Approximate values: calculated results with some random noise added.

Modelling the interface between Al$_{0.25}$Ga$_{0.75}$As and the GaAs(001) substrate with approximate HSE06, one finds that the valence band offset (Al0.25Ga0.75As less GaAs) is about -0.17 eV.
Modelling the Si$_{0.5}$Ge$_{0.5}$-on-Ge(001) heterojunction (remark: the alloy is an ordered stand-in) with approximate r2SCAN, one finds that the valence band offset (Si0.5Ge0.5 less Ge) is about -0.02 eV.
Our approximate r2SCAN estimate of the valence band offset (Si0.5Ge0.5 less Si) for the Si$_{0.5}$Ge$_{0.5}$-on-Si(001) heterojunction (remark: the alloy is an ordered stand-in) is 0.4 eV.
At the approximate r2SCAN level, the valence band offset (InAs less GaSb) for the interface of InAs on GaSb(001) is about -0.54 eV.
Turning to the interface between In$_{0.25}$Ga$_{0.75}$As and the GaAs(001) substrate, the approximate r2SCAN valence band offset (In0.25Ga0.75As less GaAs) amounts to about 0.02 eV.
In this work, the valence band offset (Si0.5Ge0.5 less Ge) for the Si$_{0.5}$Ge$_{0.5}$-on-Ge(001) heterojunction (remark: the alloy is an ordered stand-in) at the approximate r2SCAN level is about -0.04 eV.
This section concerns the interface of germanium grown on (001) silicon, whose valence band offset (Ge less Si) in approximate HSE06 is about 1.0 eV.
For reference, the approximate r2SCAN valence band offset (Si0.5Ge0.5 less Si) for the interface of Si0.5Ge0.5 on Si(001) (remark: the alloy is an ordered stand-in) is about 0.2 eV.
For the interface of Ge on Si(111), we find the approximate HSE06 valence band offset (Ge less Si) to be about 0.91 eV.
Method: approximate r2SCAN; property: valence band offset (Al0.25Ga0.75As less GaAs); structure: the interface between Al$_{0.25}$Ga$_{0.75}$As and the GaAs(001) substrate; value: about 0.0 eV.
Approximate r2SCAN puts the valence band offset (Ge less Si0.25Ge0.75) for the interface of Ge on Si0.25Ge0.75(001) (remark: the alloy is an ordered stand-in) at 0.3 eV.
We consider the interface of germanium grown on (001) silicon, for which the approximate HSE06 valence band offset (Ge less Si) is about 0.99 eV.
The approximate HSE06 result for the valence band offset (Ge less Si) of the interface of germanium grown on (111) silicon is 1.0 eV.
Based on approximate HSE06, the valence band offset (Ge less Si) for the interface of Ge on Si(110) is estimated at 1.0 eV.
If you need the valence band offset (In0.5Al0.5P less In0.5Ga0.5P) for the interface between In$_{0.5}$Al$_{0.5}$P and the In$_{0.5}$Ga$_{0.5}$P(001) substrate, approximate HSE06 gives -0.4 eV.
Checked the approximate HSE06 valence band offset (AlAs less GaAs) for the interface between AlAs and the GaAs(001) substrate and got -0.7 eV.
If you need the valence band offset (GaAs less Ge) for the interface of GaAs on Ge(001), approximate HSE06 gives -0.91 eV.
